Predictions of a model fitted to DFT (not simulated directly).

When OsK₂O₂F₄ [#139] is calculated with ML-r2SCAN+rVV10, the hole eff. mass is 10.2 m₀.
We ran ML-r2SCAN+rVV10 on Cs2Na4Zn2O5 [C2/c] and found that its hole eff. mass is 8.9 m₀.